Predictions of a model fitted to DFT for materials that may not exist (not simulated directly)

[ML-r²SCAN with HSE06's shift] amorphous Ge–Se–S (9 at.% Ge, 30 at.% Se and 61 at.% S) (remark: a learned potential made the glass; this method failed a lab check): estimated Tauc bandgap Eg = 2.0 eV
[ML-DFT (r2SCAN)] monoclinic Ba2ZnP [P21/m, No. 11]: estimated band gap Eg = 0.0 eV
[ML-DFT (r2SCAN)] TiNi6Al5 [Cmmm]: enthalpy of formation = -0.6 eV per atom
[ML-r²SCAN+rVV10 with HSE06 band edges] chalcopyrite ZnSnSb2(101)/cubic InP(111)B heterointerface, coincidence cell 3: VBO (ZnSnSb2 − InP) = 0.8 eV
[ML-r²SCAN+rVV10] Co(10-10) contact to single-layer PtTe2: work of separation without relaxation = 1.6 J m-2
[ML-DFT (r2SCAN)] tetragonal Ca3MgS4 [P4/mmm, No. 123]: shear modulus G = 44 GPa
[ML-hybrid DFT (HSE06)] triclinic SrY4Si5O17(11-1) slab [P1, No. 1], from the bulk band edges: ionization potential (IP) = 7.8 eV
[ML-r²SCAN+rVV10] Rb8NpS6 [R-3]: valence-band hole effective mass = 19 m₀
[ML-r²SCAN+rVV10] Cr18Cu4Ni2IrPd2 [P3], neutral Cr vacancy, Cr-rich: defect formation enthalpy ΔHf = 1.3 eV
[ML-DFT (r2SCAN)] triclinic Ag3As3Au6Se8S4 [P-1, No. 2], for T = 300 K: isotopically pure lattice thermal conductivity = 0.5 W m-1 K-1
[ML-r²SCAN+rVV10] amorphous Ge–Te–S (29 at.% Ge, 28 at.% Te and 43 at.% S) (remark: a learned potential made the glass): formation energy per atom = -0.2 eV per atom
[ML-DFT (r2SCAN)] monoclinic VMo [P21/m, No. 11]: estimated band gap Eg = 0.0 eV